Estimates, from a fitted model

ML-estimated in-plane lattice constant [Å]:
RhPY (space group P-62m) 6.16
SnNiLi2 (space group F-43m) 6.3
Mn0.87Fe0.13NiGe (space group P6_3/mmc) 4.43
Fe2.2Si0.8O4 (space group Fd-3m) 8.4
CoRb3Cl5 (space group I4/mcm) 8.6
Nb0.25Zr0.75 (space group Im-3m) 3.89
Cd3In2Se6 (space group P3m1) 4.37
V2Co2PdO8 (space group I41/acd) 9.0